Pr3DyO6 (space group R-3) | ML-HSE06 hybrid DFT (remark: 4f levels left out) | predicted energy band gap 5.46 eV
terbium copper silver arsenide Tb2CuAgAs4 (space group P4/nmm) | ML-HSE06 hybrid DFT (remark: 4f levels left out) | predicted energy band gap 0.00 eV
Ca2La2In12Ag intermetallic (space group Cmmm) | ML-HSE06 hybrid DFT | predicted energy band gap 0.00 eV
Rb6HgSe4 (space group P63mc) | ML-HSE06 hybrid DFT | predicted energy band gap 2.12 eV
cesium calcium vanadium fluoride CsCa2VF8 (space group R-3) | ML-HSE06 hybrid DFT | predicted energy band gap 3.77 eV
Ba16HfZr3Ti12Te48 (space group I4mm) | ML-HSE06 hybrid DFT | predicted energy band gap 0.61 eV
barium calcium strontium telluride BaCaSrTe3 (space group R3m) | ML-evGW0 | predicted energy band gap 3.06 eV
Tb3In5S12 (space group P21/m) | an ML model of an optimally tuned hybrid with spin-orbit coupling (remark: 4f levels left out) | predicted energy band gap 2.63 eV